Neural-network predictions for possibly hypothetical materials (not calculations)

We ran ML-r2SCAN on SrFeCuGe (R3m, rhombohedral) and found that its electrical resistivity times electron MFP is 27.1 ×10⁻¹⁶ Ω m².

We ran ML-r2SCAN on DyFeCo3Ga (P2/m) and found that its electrical resistivity times electron MFP is 16.7 ×10⁻¹⁶ Ω m².

When CuZrPd2Si2C (Cm, monoclinic) is calculated with ML-r2SCAN, the electrical resistivity times electron MFP is 17.5 ×10⁻¹⁶ Ω m².

When Bi3Pd2 (Fdd2, orthorhombic) is calculated with ML-r2SCAN, the electrical resistivity times electron MFP is 19.6 ×10⁻¹⁶ Ω m².

When TaVGe4N (P6_3mc, hexagonal) is calculated with ML-r2SCAN, the electrical resistivity times electron MFP is 26.3 ×10⁻¹⁶ Ω m².

We ran ML-r2SCAN on La15Y5In18Cu2 (P-62m, hexagonal) and found that its electrical resistivity times electron MFP is 45.2 ×10⁻¹⁶ Ω m².

We ran ML-r2SCAN on Al3Ir13 (Amm2, orthorhombic) and found that its electrical resistivity times electron MFP is 12.5 ×10⁻¹⁶ Ω m².

We ran ML-r2SCAN on BaSrZn4 (Immm) and found that its electrical resistivity times electron MFP is 15.1 ×10⁻¹⁶ Ω m².

When YCaSi4 (Pbam, orthorhombic) is calculated with ML-r2SCAN, the electrical resistivity times electron MFP is 21.9 ×10⁻¹⁶ Ω m².

When Al4Ga12Cu2Pd3 (C2/m, monoclinic) is calculated with ML-r2SCAN, the electrical resistivity times electron MFP is 15.2 ×10⁻¹⁶ Ω m².

When Ni3IrGa4 (I4/mmm) is calculated with ML-r2SCAN, the electrical resistivity times electron MFP is 11.8 ×10⁻¹⁶ Ω m².

We ran ML-r2SCAN on SrCu2 (P6/mmm, hexagonal) and found that its electrical resistivity times electron MFP is 14.8 ×10⁻¹⁶ Ω m².